Estimated by a model fitted to DFT

m-HfO2, Te atom occupying an O site beside Sc substituting for Hf; ML-estimated HSE06; binding energy (positive if they attract) (Sc_Hf(-1) + Te_O(+4) → Sc_Hf–Te_O(+3)) 1.82 eV